formula & space group & case & method & result \\
\hline
PbSe(110)/RuSi(110) interface, lattice match 2 & - & - & ML-r2SCAN+rVV10 with HSE06 band edges & E$_{v}$(film) - E$_{v}$(substrate) -0.45 eV \\
Pd$_{16}$In$_{7}$ & I$\bar{4}$3m, no. 217 & Pd_In + In_Pd antisite pair, charge: 0 & ML-r2SCAN & site-exchange energy for two neighboring atoms 1.20 eV \\